Surrogate-model predictions

When the Ti_Si-Li_i complex in 4H-SiC in P63mc is calculated with ML-HSE06, the binding energy (positive if they attract) (Ti_Si(0) + Li_i(+1) → Ti_Si–Li_i(+1)) is 0.48 eV.